Formula & Functional & Remark & n-type SBH [eV] \\
\hline
LaZn/AlN(000-1) metal-semiconductor junction & ML-r2SCAN with HSE06 band edges & this method failed a lab check & 2.73 \\
PdTe2 on Ge(110) & ML-r2SCAN with HSE06 band edges & this method failed a lab check & 0.57 \\
BeCo/AlN(0001) metal-semiconductor junction & ML-r2SCAN with HSE06 band edges & this method failed a lab check & 2.88 \\
ErPt3/4H-SiC(000-1) metal-semiconductor junction & ML-r2SCAN with HSE06 band edges & this method failed a lab check; 4f levels left out & 1.17 \\
PtZn/GaAs(110) metal-semiconductor junction & ML-r2SCAN with HSE06 band edges & this method failed a lab check & 0.64 \\
Ti5Ge3/AlGaN2(000-1) metal-semiconductor junction & ML-r2SCAN with HSE06 band edges & this method failed a lab check & 1.84 \\
Be5Au/AlGaSb2(110) metal-semiconductor junction & ML-r2SCAN with HSE06 band edges & this method failed a lab check & 0.36 \\
LuSi/ZnTe(110) metal-semiconductor junction & ML-r2SCAN with HSE06 band edges & this method failed a lab check & 0.84 \\
Pd5In3/InAlP2(001) metal-semiconductor junction & ML-r2SCAN with HSE06 band edges & this method failed a lab check & 1.25 \\
Mg2La/c-BN(001) metal-semiconductor junction & ML-r2SCAN with HSE06 band edges & this method failed a lab check & 3.28 \\
Pd on GaN(0001) & ML-r2SCAN with HSE06 band edges & this method failed a lab check & 1.47 \\
ZrB2/Si(110) metal-semiconductor junction, with segregated Ca & ML-r2SCAN with HSE06 band edges & this method failed a lab check & 0.36 \\